Formula, Functional, Remark, Work of separation [J/m²]
"Sb2Se3(100)/tetragonal HfO2(100) interface, fit 2", ML-r2SCAN+rVV10, this method failed a lab check, 0.53
P63/mmc Dy(10-10) on Cc Cu2SiSe3(010), ML-r2SCAN+rVV10, this method failed a lab check, 2.76
Fd-3m MgAl2O4(110) on R-3c LaAlO3(11-20), ML-r2SCAN+rVV10, this method failed a lab check, 3.40
PdCoO2(01-12)/PbS(110) interface, ML-r2SCAN+rVV10, this method failed a lab check, 0.93
"NaBr(100)/CdF2(110) interface, fit 2", ML-r2SCAN+rVV10, this method failed a lab check, 0.60
La2BiO2(101)/hexagonal MgS(0001)A [4H polytype] interface, ML-r2SCAN+rVV10, this method failed a lab check, 1.16
NaBr(110)/Ca3BN3(110) interface, ML-r2SCAN+rVV10, this method failed a lab check, 0.51
P-4m2 AlGaAs2(100) [zincblende (110)] on I-43d Bi4Ge3O12(110), ML-r2SCAN+rVV10, this method failed a lab check, 1.22
CeO2(111)/SrSiO3(11-1) interface, ML-r2SCAN+rVV10, this method failed a lab check, 0.84
hexagonal NbN(10-11)/HfSi2(021) interface, ML-r2SCAN+rVV10, this method failed a lab check, 3.30
P42/mnm SnO2(100) on Im-3m Cr(111), ML-r2SCAN+rVV10, this method failed a lab check, 3.50
"KF(100)/cubic ZnS(110) interface, fit 2", ML-r2SCAN+rVV10, this method failed a lab check, 0.31
Fm-3m MgO(100) on Pm-3m NbO(100), ML-r2SCAN+rVV10, this method failed a lab check, 2.65
NdMg2(100)/La2SiO5(100) interface, ML-r2SCAN+rVV10, this method failed a lab check, 1.20
"Fm-3m CaF2(110) on P21/m Bi2In4S9(001), fit 2", ML-r2SCAN+rVV10, this method failed a lab check, 0.56
"Fm-3m Pt(110) on I4/mmm La2BiO2(101), fit 2", ML-r2SCAN+rVV10, this method failed a lab check, 2.47
Bi3Se4(0001)/Ti(0001) interface, ML-r2SCAN+rVV10, this method failed a lab check, 3.31
HfN(100)/Cu3VS4(100) interface, ML-r2SCAN+rVV10, this method failed a lab check, 1.55
PdP2O6(010)/Sr2Sn(100) interface, ML-r2SCAN+rVV10, this method failed a lab check, 2.36
TaN(11-20) (P-6m2)/LaP(100) interface, ML-r2SCAN+rVV10, this method failed a lab check, 2.31
P63/mmc WSe2(0001) on P4/nmm Ba2OTe(001), ML-r2SCAN+rVV10, this method failed a lab check, 0.33
Sr2Nb5O9(001)/SnO(001) interface, ML-r2SCAN+rVV10, this method failed a lab check, 0.69
Ti3AlN(100)/orthorhombic BaTiO3(100) interface, ML-r2SCAN+rVV10, this method failed a lab check, 3.31
c-BN(110)/IrP3(100) interface, ML-r2SCAN+rVV10, this method failed a lab check, 0.78
NiSi(111)/Li3Sb(111) interface, ML-r2SCAN+rVV10, this method failed a lab check, 1.58
LiBr(100)/SrRuO3(010) interface, ML-r2SCAN+rVV10, this method failed a lab check, 1.24
rhombohedral Ga2O3(01-12)/YScO3(001) interface, ML-r2SCAN+rVV10, this method failed a lab check, 2.52
"Cr2AlC(0001)/HfN(100) interface, fit 2", ML-r2SCAN+rVV10, this method failed a lab check, 3.18
GaSb(110)/BaO2(110) interface, ML-r2SCAN+rVV10, this method failed a lab check, 0.41
I-42d CuAlS2(110) on R-3 CaPdF6(01-12), ML-r2SCAN+rVV10, this method failed a lab check, 1.33
Al(110)/V2O5(001) interface, ML-r2SCAN+rVV10, this method failed a lab check, 2.73
BaHfN2(001)/Cu(110) interface, ML-r2SCAN+rVV10, this method failed a lab check, 1.49